Estimates, from a fitted model

Key facts about Ba4.85Sr0.15P4
• ML-estimated thermal conductivity: 0.0058 W/(cm K)

We take the ML-estimated band gap of FeP3S9 to be 2.2 eV.